Surrogate-model predictions for real and hypothetical materials (not simulated directly).

When the Ba$_{2}$Ta$_{2}$O$_{7}$(110) surface in Cmc2$_{1}$ (from the bulk band edges) is calculated with ML-HSE06, the IP is 6.44 eV. We ran ML-HSE06 on the Cs$_{2}$SrF$_{6}$(113) surface in P4$_{1}$2$_{1}$2 (from the bulk band edges) and found that its IP is 8.70 eV. When the KTlRe$_{2}$O$_{8}$(010) surface in Pmn2$_{1}$ (from the bulk band edges) is calculated with ML-HSE06, the IP is 7.95 eV. We ran ML-r²SCAN+rVV10 on the YAgTe$_{2}$(310) surface in P$\bar{4}$2$_{1}$m (from the bulk band edges) and found that its IP is 5.13 eV. When the K$_{5}$Se$_{2}$I(211) surface in I4/mcm (from the bulk band edges) is calculated with ML-HSE06, the IP is 3.66 eV. When the MgBe$_{3}$S$_{4}$(102) surface in I$\bar{4}$2m (from the bulk band edges) is calculated with ML-HSE06, the IP is 6.94 eV. We ran ML-r²SCAN on the Sr$_{2}$GdP$_{3}$O$_{11}$(10$\bar{2}$) surface in P2$_{1}$/m (from the bulk band edges) and found that its IP is 6.92 eV. We ran ML-HSE06 on the CsMnF$_{4}$(100) surface in P4/n (from the bulk band edges) and found that its IP is 7.36 eV. When the Sr$_{3}$TiO$_{5}$(101) surface in I4/mcm (from the bulk band edges) is calculated with ML-HSE06, the IP is 5.53 eV. When the Ba$_{3}$YScSe$_{6}$(0001) surface in R$\bar{3}$c (from the bulk band edges) is calculated with ML-HSE06, the IP is 5.06 eV. We ran ML-HSE06 on the LiCdN(110) surface in F$\bar{4}$3m (from the bulk band edges) and found that its IP is 4.31 eV. When the BaLaSbO$_{5}$(001) surface in Pnma (from the bulk band edges) is calculated with ML-r²SCAN, the IP is 4.82 eV.